ML estimates for materials that may not exist:

Na4MoSe5 (space group I4, #79) was studied in ML-r2SCAN and r2SCAN+rVV10, where its static dielectric constant ε_0 equals 15.5.
Within ML-r2SCANh, Mn2Si2O5(TeO3) (space group Cm, #8) is found to have a static dielectric constant ε_0 of 7.7.
ordered GeSe0.5S1.5 (space group Cm, #8) was studied in ML-r2SCAN and r2SCAN+rVV10, where its static dielectric constant ε_0 equals 6.07.
TbSb3Se6 (space group P2_1/m, #11) was studied in ML-r2SCAN and r2SCAN+rVV10, where its static dielectric constant ε_0 equals 34.6.
Within ML-DFT-HSE06, GdYO3 (space group Ibca, #73) is found to have a static dielectric constant ε_0 of 14.1.
Within ML-DFT-r2SCAN, MgCa2WN4 (space group Pbca, #61) is found to have a static dielectric constant ε_0 of 11.6.
BaTe2 (space group I4/mcm) was studied in ML-r2SCAN and r2SCAN+rVV10, where its static dielectric constant ε_0 equals 11.8.
ZnDy2O4 (space group Pnma, #62) was studied in ML-r2SCAN0, where its static dielectric constant ε_0 equals 12.5.
Within ML-r2SCANh, Y21AlIn2N24 (space group Cm) is found to have a static dielectric constant ε_0 of 41.2.
Li3Th2HSe2O12 (space group Pnma, #62) was studied in ML-DFT-r2SCAN, where its static dielectric constant ε_0 equals 11.9.
Sr2Ir3O8 (space group C2/m, #12) was studied in ML-PBEsol+U, where its static dielectric constant ε_0 equals 14.4.
Within ML-DFT-r2SCAN, KZn2(AlS3)Br2 (space group R32, #155) is found to have a static dielectric constant ε_0 of 6.44.
Within ML-r2SCAN+U and HSE06, NiCr2TiO6 (space group R3, #146) is found to have a static dielectric constant ε_0 of 14.6.
Within ML-DFT-r2SCAN, RbGaTe2 (space group I2_12_12_1, #24) is found to have a static dielectric constant ε_0 of 9.4.
Within ML-DFT-r2SCAN, SrAl2O4 (space group I2_13, #199) is found to have a static dielectric constant ε_0 of 8.6.
BeZn6HgS8 (space group Cmc21) was studied in ML-r2SCANh, where its static dielectric constant ε_0 equals 9.2.